compound & symmetry & system & theory & result \\
\hline
hexagonal Be$_{8}$N$_{6}$Zn & P6$_{3}$/mcm & T = 300 K & ML-DFT-r2SCAN & k$_{L}$ (no isotope scattering) 14.6 W/(m·K) \\
tetragonal Ag$_{3}$B$_{2}$InSe$_{6}$ & I$\bar{4}$ & T = 300 K & ML-r²SCAN+rVV10 & k$_{L}$ (no isotope scattering) 0.44 W/(m·K) \\
orthorhombic BeCu$_{6}$Fe$_{16}$MgO$_{32}$ & Cmcm & T = 300 K & ML-r²SCAN+U & k$_{L}$ (no isotope scattering) 9.3 W/(m·K) \\
tetragonal Be$_{2}$Sb$_{2}$SeSi & I$\bar{4}$m2 & temperature: 300 & ML-DFT-r2SCAN & Tr(κ$_{L}$)/3 of the isotopically pure material at 300 K (BTE, r2SCAN functional) 66 W/(m·K) \\
GdCr3(BS3)4 & R32 & at 300 K & ML-r²SCAN+U & k$_{L}$ (no isotope scattering) 3.7 W/(m·K) \\
orthorhombic ordered Mg$_{0.5}$Zn$_{0.5}$S & Fmm2 & - & ML-r²SCAN+rVV10 & Tr(κ$_{L}$)/3 of the isotopically pure material at 300 K (BTE, r2SCAN functional) 13.7 W/(m·K) \\
rhombohedral Ho$_{2}$O$_{10}$TaTi$_{3}$ & R$\bar{3}$c & temperature: 300 & ML-DFT-r2SCAN & Tr(κ$_{L}$)/3 of the isotopically pure material at 300 K (BTE, r2SCAN functional) 3.8 W/(m·K) \\
Lu3Zr3InSnO14 & Pc & at 300 K & ML-DFT-r2SCAN & k$_{L}$ (no isotope scattering) 2.09 W/(m·K) \\
KAlF4 & P-62m & - & ML-DFT-r2SCAN & Tr(κ$_{L}$)/3 of the isotopically pure material at 300 K (BTE, r2SCAN functional) 2.41 W/(m·K) \\
triclinic CdO$_{4}$Se & P$\bar{1}$ & T = 300 K & ML-DFT-r2SCAN & k$_{L}$ (no isotope scattering) 1.33 W/(m·K) \\
tetragonal Ca$_{3}$Co$_{3}$Fe$_{2}$O$_{12}$ & I4$_{1}$/acd & T = 300 K & ML-r²SCAN+U & k$_{L}$ (no isotope scattering) 5.9 W/(m·K) \\
rhombohedral GaGdO$_{3}$ & R$\bar{3}$c & T = 300 K & ML-DFT-r2SCAN & k$_{L}$ (no isotope scattering) 3.02 W/(m·K) \\
triclinic CdSe & P1 & temperature: 300 & ML-DFT-r2SCAN & Tr(κ$_{L}$)/3 of the isotopically pure material at 300 K (BTE, r2SCAN functional) 2.50 W/(m·K) \\
Al4Ti3O12 & C2/m & temperature: 300 & ML-DFT-r2SCAN & Tr(κ$_{L}$)/3 of the isotopically pure material at 300 K (BTE, r2SCAN functional) 9.3 W/(m·K) \\
PbY2Te4 & C2/m & temperature: 300 & ML-r²SCAN+rVV10 & Tr(κ$_{L}$)/3 of the isotopically pure material at 300 K (BTE, r2SCAN functional) 1.24 W/(m·K) \\
monoclinic ClNdSe & P2$_{1}$/c & T = 300 K & ML-r²SCAN+rVV10 & k$_{L}$ (no isotope scattering) 2.09 W/(m·K) \\
orthorhombic Ge$_{2}$LiN$_{3}$ & Cmc2$_{1}$ & T = 300 K & ML-DFT-r2SCAN & k$_{L}$ (no isotope scattering) 57 W/(m·K) \\
monoclinic BaNi$_{3}$O$_{6}$ & C2/m & T = 300 K & ML-DFT-r2SCAN & k$_{L}$ (no isotope scattering) 14.0 W/(m·K) \\
tetragonal ordered Si$_{0.75}$Sn$_{0.25}$Se & I$\bar{4}$m2 & - & ML-r²SCAN+rVV10 & Tr(κ$_{L}$)/3 of the isotopically pure material at 300 K (BTE, r2SCAN functional) 2.94 W/(m·K) \\
Zn3GaRhO6 & R3m & temperature: 300 & ML-DFT-r2SCAN & Tr(κ$_{L}$)/3 of the isotopically pure material at 300 K (BTE, r2SCAN functional) 34 W/(m·K) \\
trigonal As$_{2}$Ca$_{3}$P$_{2}$Sr$_{3}$ & P$\bar{3}$ & T = 300 K & ML-r²SCAN+rVV10 & k$_{L}$ (no isotope scattering) 1.77 W/(m·K) \\
orthorhombic CCrS$_{3}$ & Pnma & T = 300 K & ML-DFT-r2SCAN & k$_{L}$ (no isotope scattering) 10.4 W/(m·K) \\
Ag8Al7MoF32 & P-1 & at 300 K & ML-DFT-r2SCAN & k$_{L}$ (no isotope scattering) 1.39 W/(m·K) \\
cubic OSn & P2$_{1}$3 & temperature: 300 & ML-r²SCAN+rVV10 & Tr(κ$_{L}$)/3 of the isotopically pure material at 300 K (BTE, r2SCAN functional) 5.0 W/(m·K) \\